* NbZr$_{23}$O$_{40}$ (Cm, no. 8): ML-r²SCAN+U rigidity modulus 78 GPa